Estimated by a model fitted to DFT

With ML-r²SCAN+rVV10, we obtain for the MAX-phase Zr₂InN(0001)/PbFCl-type NdSF(001) interface (remark: this method failed a lab check: work of separation) an ideal work of separation (W_sep) of 2.51 J m-2.
With ML-r²SCAN+rVV10, we obtain for the cubic Nb₃Pt(111)/tetragonal Cr₅B₃(112) interface an ideal work of separation (W_sep) of 5.17 J m-2.
Calculations on I4/mmm NbPd3(101) on Fm-3m ScS(100) with ML-r²SCAN+rVV10 yield an ideal work of separation (W_sep) of 1.98 J m-2.
Calculations on P63/mmc BaAgSb(10-12) on Pnma TlF3(010) with ML-r²SCAN+rVV10 yield an ideal work of separation (W_sep) of 2.69 J m-2.
Calculations on Ti(0001) on NiGe(111) (MnP structure) with ML-r²SCAN+rVV10 (remark: this method has passed no lab check, and failed one on pairs that react) yield a separation work of 4.2 J m-2.
Calculations on the orthorhombic LaInO₃(001)/tetragonal CuInSe₂(110) interface with ML-r²SCAN+rVV10 yield an ideal work of separation (W_sep) of 1.15 J m-2.
With ML-r²SCAN+rVV10, we obtain for the cubic FeRh(111)/cubic SrCl₂(111) interface (remark: this method failed a lab check: work of separation) an ideal work of separation (W_sep) of 0.66 J m-2.
Calculations on the hexagonal Nb₂GaC(0001)/MgCu2-type HfMo₂(110) interface with ML-r²SCAN+rVV10 yield an ideal work of separation (W_sep) of 4.73 J m-2.
Calculations on CuPd(110) on an InTaO₄(010) substrate with ML-r²SCAN+rVV10 (remark: this method failed a lab check: a work of adhesion's change between two substrates) yield a separation work of 1.51 J m-2.
Calculations on V(110) on an O-terminated PdCoO₂(0001) substrate with ML-r²SCAN+rVV10 (remark: this method has passed no lab check, and failed one on pairs that react) yield a separation work of 6.38 J m-2.
Calculations on the cubic TaN(100)/fluorite-type PtIn₂(110) interface with ML-r²SCAN+rVV10 yield an ideal work of separation (W_sep) of 1.68 J m-2.
With ML-r²SCAN+rVV10, we obtain for P4/nmm SrHCl(001) on Fd-3m Ge(111) an ideal work of separation (W_sep) of 0.31 J m-2.
Calculations on the B2 PrHg(111)/cubic LaNi₂(111) interface with ML-r²SCAN+rVV10 yield an ideal work of separation (W_sep) of 2.65 J m-2.
With ML-r²SCAN+rVV10, we obtain for Fe(110) on a MoO₂(1̄01) substrate (remark: this method has passed no lab check, and failed one on pairs that react) a separation work of 2.3 J m-2.
With ML-r²SCAN+rVV10, we obtain for the hexagonal Ta₂GaC(0001)/tetragonal TiAl₃(112) interface an ideal work of separation (W_sep) of 4.25 J m-2.
Calculations on the trigonal Ta₂C(101̄0)/orthorhombic PdSe₂(001) interface with ML-r²SCAN+rVV10 (remark: this method failed a lab check: work of separation) yield an ideal work of separation (W_sep) of 3.33 J m-2.
Calculations on Pm-3m Ti3AlN(100) on P4/nmm PrOI(001) with ML-r²SCAN+rVV10 (remark: this method failed a lab check: work of separation) yield an ideal work of separation (W_sep) of 0.61 J m-2.
Calculations on the tetragonal Nb₅Te₄(100)/TaN(101̄1) [P6̄m2] interface with ML-r²SCAN+rVV10 yield an ideal work of separation (W_sep) of 1.81 J m-2.
With ML-r²SCAN+rVV10, we obtain for the face-centered cubic Au(100)/pyrite-type PtAs₂(110) interface (remark: this method failed a lab check: work of separation) an ideal work of separation (W_sep) of 1.97 J m-2.
Calculations on the hexagonal Ti₂AlC(0001)/cubic Ca(110) interface with ML-r²SCAN+rVV10 yield an ideal work of separation (W_sep) of 1.84 J m-2.
With ML-r²SCAN+rVV10, we obtain for the orthorhombic NbB(111)/body-centered cubic K(110) interface an ideal work of separation (W_sep) of 1 J m-2.
Calculations on W(110) on a RuO₂(101) substrate with ML-r²SCAN+rVV10 (remark: this method has passed no lab check, and failed one on pairs that react) yield a separation work of 4.68 J m-2.
With ML-r²SCAN+rVV10, we obtain for Fm-3m Co(111) on P63mc InN(0001)A (remark: this method failed a lab check: work of separation) an ideal work of separation (W_sep) of 2.91 J m-2.
Calculations on the tetragonal Sn(100)/orthorhombic Ba₂ZnAs₂(110) interface with ML-r²SCAN+rVV10 (remark: this method failed a lab check: work of separation) yield an ideal work of separation (W_sep) of 0.83 J m-2.
With ML-r²SCAN+rVV10, we obtain for the cubic YH₂(110)/tetragonal Ca₂ZnN₂(001) interface (remark: this method failed a lab check: work of separation) an ideal work of separation (W_sep) of 1.95 J m-2.
Calculations on the monoclinic ScTaO₄(010)/tetragonal Bi₂OS₂(001) interface with ML-r²SCAN+rVV10 yield an ideal work of separation (W_sep) of 0.47 J m-2.
With ML-r²SCAN+rVV10, we obtain for the tetragonal Hf₂Si(001)/tetragonal CuAu(001) interface an ideal work of separation (W_sep) of 4.44 J m-2.
Calculations on the cubic PdCu₃(100)/tetragonal Ca₄As₂O(001) interface with ML-r²SCAN+rVV10 (remark: this method failed a lab check: work of separation) yield an ideal work of separation (W_sep) of 1.58 J m-2.
Calculations on the tetragonal FePt(100)/tetragonal ZnCN₂(110) interface with ML-r²SCAN+rVV10 (remark: this method failed a lab check: work of separation) yield an ideal work of separation (W_sep) of 1.2 J m-2.
With ML-r²SCAN+rVV10, we obtain for the cubic LuPd(110)/orthorhombic GdAlO₃(001) interface (remark: this method failed a lab check: work of separation) an ideal work of separation (W_sep) of 1.7 J m-2.
Calculations on the tetragonal TiAl₃(112)/cubic ZrRh₃(110) interface with ML-r²SCAN+rVV10 yield an ideal work of separation (W_sep) of 4.7 J m-2.
With ML-r²SCAN+rVV10, we obtain for the cubic Cu₃Au(100)/γ-Ni(100) interface an ideal work of separation (W_sep) of 3.99 J m-2.